Estimated by a model fitted to DFT

ML-r2SCAN+rVV10 gives P-3m1 SiTe2(0001) on P42/mnm MoO2(101) a work of separation of 0.84 J/m². ML-r2SCAN+rVV10 gives a K(110)/InTaO4(010) stack (remark: this method failed a lab check: a work of adhesion's change between two substrates) a work of separation of 1.25 J/m². ML-r2SCAN+rVV10 predicts that a hexagonal Dy(10-10)/cubic ZrIr3(100) junction has a work of separation of 4.68 J/m². ML-r2SCAN+rVV10 gives a rhombohedral Ti5Al2C3(0001)/polar orthorhombic ZrO2(110) junction (remark: this method failed a lab check: work of separation) a work of separation of 2.76 J/m². ML-r2SCAN+rVV10 gives a cubic Sc3InN(110)/hexagonal Zr5Si3(10-10) junction a work of separation of 2.84 J/m². ML-r2SCAN+rVV10 gives I4/mmm Mn2Au(110) on Fm-3m CdO(100) (remark: this method failed a lab check: work of separation) a work of separation of 1.63 J/m². ML-r2SCAN+rVV10 gives an α-Co2Si(001)/tetragonal TaP(103) junction a work of separation of 3.24 J/m². ML-r2SCAN+rVV10 predicts that an orthorhombic Zr2Se(110)/β-Co(110) junction has a work of separation of 4 J/m². ML-r2SCAN+rVV10 predicts that a hexagonal YCu5(0001)/cubic CuI(100) junction (remark: this method failed a lab check: work of separation) has a work of separation of 1.08 J/m². ML-r2SCAN+rVV10 predicts that a hexagonal Zr3Al3C5(0001)/cubic ThO2(111) junction (remark: this method failed a lab check: work of separation) has a work of separation of 1.32 J/m². ML-r2SCAN+rVV10 predicts that a delafossite PtCoO2(0001)/hexagonal Y5Ge3(0001) junction has a work of separation of 4.96 J/m². ML-r2SCAN+rVV10 gives an AgMg(110)/Ru-terminated RuSi(111) stack (remark: this method has passed no lab check, and failed one on pairs that react) a work of separation of 2.66 J/m².